Approximate values from a learned model for possibly hypothetical materials

Calculations on SrBiPO5 in P-1 with ML-DFT (r2SCAN) yield a r2SCAN band gap without spin-orbit coupling of 4.32 eV.
Calculations on V₃Nb in Cm with ML-DFT (r2SCAN) yield a lowest Drude plasma frequency of 3.63 eV.